- Ti2Pd2Cu3 (C2/m, no. 12): ML-DFT (r2SCAN) elastic constant (C44) 84.3 GPa